Surrogate-model predictions

Crystal & Theory & Remark & Work of separation [J/m²] \\
\hline
orthorhombic IrSi(011)/4H SiC(112̄0) stack & estimated r2SCAN+rVV10 & this method failed a lab check: work of separation & 2.9 \\